Surrogate-model predictions

Q: What does ML-estimated r2SCAN+rVV10 give for a fcc Pb(100)/rock-salt NdS(100) junction?
A: The interfacial work of separation is 0.9 J m⁻².

Q: What does ML-estimated r2SCAN+rVV10 give for a tetragonal W<sub>2</sub>B(001)/cubic Sr<sub>3</sub>SnO(100) junction?
A: The interfacial work of separation is 2.3 J m⁻².

Task: estimate the ML-estimated r2SCAN+rVV10 result for a tetragonal AgGaS<sub>2</sub>(101)/cubic CdS(110) junction.
Answer: interfacial work of separation 0.8 J m⁻²

Q: What does ML-estimated r2SCAN+rVV10 give for a cubic SrS(100)/tetragonal AlInAs<sub>2</sub>(100) [zincblende (110)] junction?
A: The interfacial work of separation is 0.4 J m⁻².

Task: estimate the ML-estimated r2SCAN+rVV10 result for a hexagonal YB<sub>2</sub>(10-11)/orthorhombic Ag<sub>2</sub>BaSnS<sub>4</sub>(001) junction (remark: this method failed a lab check: work of separation).
Answer: interfacial work of separation 2.2 J m⁻²

Q: What does ML-estimated r2SCAN+rVV10 give for K(110) on an orthorhombic perovskite-structured YAlO<sub>3</sub>(010) substrate (remark: this method failed a lab check: a work of adhesion's change between two substrates)?
A: The interfacial work of separation is 1.5 J m⁻².

Q: What does ML-estimated r2SCAN+rVV10 give for Ga(010) on MoB(112) (α-MoB structure) (remark: this method has passed no lab check, and failed one on pairs that react)?
A: The interfacial work of separation is 2.6 J m⁻².

Task: estimate the ML-estimated r2SCAN+rVV10 result for Cu3Au(111) on ZrO2(001) (baddeleyite structure) (remark: this method failed a lab check: a work of adhesion's change between two substrates).
Answer: interfacial work of separation 0.9 J m⁻²

Q: What does ML-estimated r2SCAN+rVV10 give for a cubic Li<sub>2</sub>S(111)/trigonal La<sub>2</sub>O<sub>2</sub>S(0001) junction?
A: The interfacial work of separation is 1.3 J m⁻².

Q: What does ML-estimated r2SCAN+rVV10 give for a hexagonal Ru(10-11)/orthorhombic Ag<sub>2</sub>SiO<sub>3</sub>(001) junction (remark: this method failed a lab check: work of separation)?
A: The interfacial work of separation is 2.7 J m⁻².

Q: What does ML-estimated r2SCAN+rVV10 give for a tetragonal GeO<sub>2</sub>(100)/PbFCl-type BaHCl(001) junction?
A: The interfacial work of separation is 0.6 J m⁻².

Task: estimate the ML-estimated r2SCAN+rVV10 result for a tetragonal Ir<sub>3</sub>Si(001)/spinel MgSc<sub>2</sub>S<sub>4</sub>(100) junction (remark: this method failed a lab check: work of separation).
Answer: interfacial work of separation 1.9 J m⁻²

Q: What does ML-estimated r2SCAN+rVV10 give for a monoclinic Pb<sub>2</sub>O<sub>3</sub>(100)/perovskite YScO<sub>3</sub>(100) junction?
A: The interfacial work of separation is 1 J m⁻².

Q: What does ML-estimated r2SCAN+rVV10 give for a tetragonal TaMoN(001)/ZrSi2-type HfGe<sub>2</sub>(021) junction?
A: The interfacial work of separation is 1.4 J m⁻².

Q: What does ML-estimated r2SCAN+rVV10 give for an orthorhombic TiGe<sub>2</sub>(010)/rhombohedral Y<sub>2</sub>C(0001) junction?
A: The interfacial work of separation is 2.4 J m⁻².

Q: What does ML-estimated r2SCAN+rVV10 give for Fd-3m ZrMo2(111) on P63/mmc Ta4AlC3(0001)?
A: The interfacial work of separation is 6 J m⁻².

Q: What does ML-estimated r2SCAN+rVV10 give for an orthorhombic ZrPtGe(101)/tetragonal LaOCl(001) junction (remark: this method failed a lab check: work of separation)?
A: The interfacial work of separation is 0.6 J m⁻².

Q: What does ML-estimated r2SCAN+rVV10 give for a hexagonal HfB<sub>2</sub>(10-11)/hexagonal Hf(10-10) junction?
A: The interfacial work of separation is 4 J m⁻².

Q: What does ML-estimated r2SCAN+rVV10 give for a Pu2C3-type Y<sub>2</sub>C<sub>3</sub>(100)/Heusler Co<sub>2</sub>MnSn(100) junction?
A: The interfacial work of separation is 2.9 J m⁻².

Q: What does ML-estimated r2SCAN+rVV10 give for a hexagonal TaSi<sub>2</sub>(10-10)/monoclinic NbAs<sub>2</sub>(001) junction?
A: The interfacial work of separation is 3.7 J m⁻².

Q: What does ML-estimated r2SCAN+rVV10 give for a cubic Fe(100)/hexagonal AlN(10-10) junction (remark: this method failed a lab check: work of separation)?
A: The interfacial work of separation is 2.1 J m⁻².

Task: estimate the ML-estimated r2SCAN+rVV10 result for a hexagonal NiAs(10-11)/TaN(10-10) [P-62m] junction.
Answer: interfacial work of separation 3.4 J m⁻²

Task: estimate the ML-estimated r2SCAN+rVV10 result for Immm V3B4(001) on Fm-3m LiF(100) (remark: this method failed a lab check: work of separation).
Answer: interfacial work of separation 0.6 J m⁻²

Task: estimate the ML-estimated r2SCAN+rVV10 result for a cubic TmMg(100)/trigonal MgCl<sub>2</sub>(0001) junction (remark: this method failed a lab check: work of separation).
Answer: interfacial work of separation 0.4 J m⁻²